Output of a DFT surrogate for known or invented materials.

Calculations on a dilute Rh impurity in Cu with ML-r²SCAN yield a heat of solution from its element of 0.00 eV.

With ML-r2SCAN+rVV10, we obtain for a dilute Fe impurity in rhombohedral Sb in R-3m a heat of solution from its element of 1.74 eV.

Calculations on a dilute Al impurity in cubic Sn in Fd-3m with ML-r²SCAN yield a heat of solution from its element of 0.39 eV.